Estimates for ideal, clean interfaces

cubic thallium chloride (100)/cubic rubidium auride oxide (110) junction / ML-r²SCAN+rVV10 / work of separation 0.61 J/m²
tetragonal tungsten disilicide (110)/tetragonal Nb₃B₂(110) junction / ML-r²SCAN+rVV10 / work of separation 4.56 J/m²
cubic niobium nitride (100)/monoclinic Ag₂SiS₃(001) junction / ML-r²SCAN+rVV10 (remark: this method failed a lab check: work of separation) / work of separation 0.72 J/m²
titanium aluminide (101) coating on V-terminated cubic perovskite-structured SrVO₃(001) / ML-r²SCAN+rVV10 (remark: this method has passed no lab check, and failed one on pairs that react) / work of separation 2.54 J/m²
cubic TiRu(111)/cubic HfMo₂(110) junction / ML-r²SCAN+rVV10 / work of separation 5.31 J/m²
Ce(001) on Ti-ended Ti2AlC(0001) (211 MAX structure) / ML-r²SCAN+rVV10 (remark: this method has passed no lab check, and failed one on pairs that react) / work of separation 2.94 J/m²
orthorhombic ruthenium diboride (110)/tetragonal titanium trialuminide (001) junction / ML-r²SCAN+rVV10 / work of separation 4.39 J/m²
cubic ThRh₃(111)/cubic platinum(111) junction / ML-r²SCAN+rVV10 / work of separation 4.03 J/m²
cubic neodymium monosulfide (100)/hexagonal beryllium(0001) junction / ML-r²SCAN+rVV10 / work of separation 1.52 J/m²
I41/amd Mo2N(101) on R-3m RbYS2(10-14) / ML-r²SCAN+rVV10 (remark: this method failed a lab check: work of separation) / work of separation 1.75 J/m²
hexagonal chromium aluminum carbide (0001)/cubic iridium(110) junction / ML-r²SCAN+rVV10 / work of separation 5.84 J/m²
tantalum nitride (101̄0) [P6̄m2]/cubic LuIr₂(110) junction / ML-r²SCAN+rVV10 / work of separation 2.94 J/m²